Estimates from a network trained on simulations for real and hypothetical materials

[ML-DFT-r2SCAN] Sr9Mo7O24 [R-3]: Drude plasma frequency = 1.91 eV
[ML-G0W0 with spin-orbit coupling] In3Fe2Ag5Hg6Se16 [I-42m]: predicted electronic band gap = 0.52 eV
[ML-DFT-r2SCAN] amorphous Zr38Hf34P28 oxide (remark: a learned potential made the glass): static dielectric constant = 13.9
[ML-r2SCAN with HSE06 band edges] Rb2Na4Be2O5 [P4_2/mnm], point defect N_O (remark: further charges may be stable): acceptor level (0/-1) above Ev = 3.21 eV
[ML-r2SCAN+rVV10 with HSE06 band edges] Pm-3m TiRu(100) on Fm-3m CaS(100) (remark: this method failed a lab check): electron barrier height = 0.54 eV
[ML-r2SCAN with HSE06 band edges] CrZr15O32 [P1], N on O's site, in the growth that favours it most (remark: further charges may be stable): defect formation energy at mid-gap = 2.63 eV
[ML-DFT-r2SCAN] Ba2LaSbO6 [R-3]: average electron effective mass = 0.57 mₑ
[ML-DFT-HSE06] bismuth tantalate (BiTaO4) [I4_1/amd], point defect Ta_Bi (remark: further charges may be stable): acceptor level (0/-1) above Ev = 4.11 eV